Estimates, from a fitted model

It is well established that the ML-estimated electrical resistivity of trinickel diarsenide is 370 μΩ cm.